Surrogate-model predictions

At the ML-estimated r2SCAN+rVV10 level, Ca(111)/Si₃N₄(0001) (β-silicon nitride structure) (remark: this method failed its lab check) shows a work of interfacial separation per unit area of 2.42 J/m^2.
According to ML-estimated r2SCAN+rVV10, La(111)/LaAlO₃(101̄0) (rhombohedral perovskite structure) (remark: this method failed a lab check: a work of adhesion's change between two substrates) has a work of interfacial separation per unit area of 1.57 J/m^2.
According to ML-estimated r2SCAN+rVV10, the YPd₃(111)/Bi₂O₂Se(112) interface (remark: this method failed a lab check: work of separation) has an interface separation energy of 1.78 J/m^2.
According to ML-estimated r2SCAN+rVV10, the Zr₂Si(211)/La₂O₂S(0001) interface (remark: this method failed a lab check: work of separation) has an interface separation energy of 1.54 J/m^2.
At the ML-estimated r2SCAN+rVV10 level, the CaAg(001)/IrGe₄(101̄1) interface shows an interface separation energy of 1.85 J/m^2.
According to ML-estimated r2SCAN+rVV10, Pa-3 PdSb2(111) on I-42d CuPN2(100) (remark: this method failed a lab check: work of separation) has an interface separation energy of 2.3 J/m^2.
At the ML-estimated r2SCAN+rVV10 level, Be(0001)/PbF₂(110) (fluorite structure) (remark: this method failed a lab check: a work of adhesion's change between two substrates) shows a work of interfacial separation per unit area of 0.42 J/m^2.
At the ML-estimated r2SCAN+rVV10 level, the NbGa₃(001)/FePt(001) interface shows an interface separation energy of 5.16 J/m^2.
According to ML-estimated r2SCAN+rVV10, the Tc(101̄0)/Ag₂BaS₂(0001) interface (remark: this method failed a lab check: work of separation) has an interface separation energy of 1.79 J/m^2.
At the ML-estimated r2SCAN+rVV10 level, P6/mmm YCo5(11-21) on Pm-3m CoAl(100) shows an interface separation energy of 4.83 J/m^2.
At the ML-estimated r2SCAN+rVV10 level, P6/mmm YCu5(10-10) on Fm-3m TiN(100) shows an interface separation energy of 1.6 J/m^2.
According to ML-estimated r2SCAN+rVV10, Pm-3m SrTl(100) on Fm-3m LiF(100) (remark: this method failed a lab check: work of separation) has an interface separation energy of 0.45 J/m^2.
At the ML-estimated r2SCAN+rVV10 level, the Ti₅Si₃(101̄1)/Ir(110) interface shows an interface separation energy of 5.91 J/m^2.
At the ML-estimated r2SCAN+rVV10 level, Fm-3m TaC(100) on Pmmn Cu3Ge(001) shows an interface separation energy of 1.93 J/m^2.
According to ML-estimated r2SCAN+rVV10, the Pd₃B(001)/La₂Hf₂O₇(110) interface (remark: this method failed a lab check: work of separation) has an interface separation energy of 1.11 J/m^2.
At the ML-estimated r2SCAN+rVV10 level, Fm-3m Ir(100) on I4/m Nb5Te4(100) shows an interface separation energy of 2.07 J/m^2.
At the ML-estimated r2SCAN+rVV10 level, the Ge₂As₂Te₅(0001)/Ag₅SbS₄(110) interface shows an interface separation energy of 0.3 J/m^2.
At the ML-estimated r2SCAN+rVV10 level, the CuAu(101)/Rh(110) interface shows an interface separation energy of 3.31 J/m^2.
According to ML-estimated r2SCAN+rVV10, Pm-3m BaMoO3(100) on Pm-3m MgAg(110) has an interface separation energy of 1.43 J/m^2.
According to ML-estimated r2SCAN+rVV10, P3221 SiO2(10-10) on P-1 CaGe2O5(10-1) has an interface separation energy of 2.65 J/m^2.
At the ML-estimated r2SCAN+rVV10 level, the NiTiO₃(0001)/HfSe₂(0001) interface shows an interface separation energy of 0.67 J/m^2.
At the ML-estimated r2SCAN+rVV10 level, the CuAu(110)/MoC(112̄0) interface shows an interface separation energy of 3.02 J/m^2.
According to ML-estimated r2SCAN+rVV10, the Ni₃P(100)/ZrSi(010) interface has an interface separation energy of 3.27 J/m^2.
At the ML-estimated r2SCAN+rVV10 level, the ScPt₃(110)/PdGa(110) interface shows an interface separation energy of 4.1 J/m^2.
At the ML-estimated r2SCAN+rVV10 level, the IrO₂(100)/GaP(110) interface (remark: this method failed a lab check: work of separation) shows an interface separation energy of 2.01 J/m^2.
According to ML-estimated r2SCAN+rVV10, the MnGa(001)/CuInSe₂(101) interface (remark: this method failed a lab check: work of separation) has an interface separation energy of 2.1 J/m^2.
According to ML-estimated r2SCAN+rVV10, the BaTiF₆(011̄2)/BaAgP(101̄2) interface has an interface separation energy of 0.72 J/m^2.
According to ML-estimated r2SCAN+rVV10, the YSi(010)/Co₂FeAl(110) interface has an interface separation energy of 2.53 J/m^2.
According to ML-estimated r2SCAN+rVV10, the Cr₃C₂(100)/KMgF₃(100) interface (remark: this method failed a lab check: work of separation) has an interface separation energy of 0.98 J/m^2.
At the ML-estimated r2SCAN+rVV10 level, the Co₂AlSi₂(0001)/BaPdS₂(010) interface (remark: this method failed a lab check: work of separation) shows an interface separation energy of 0.86 J/m^2.
At the ML-estimated r2SCAN+rVV10 level, the Pt(100)/In(101) interface shows an interface separation energy of 3.91 J/m^2.
According to ML-estimated r2SCAN+rVV10, I4/mcm Fe2B(101) on P-3m1 SnS2(0001) (remark: this method failed a lab check: work of separation) has an interface separation energy of 1.65 J/m^2.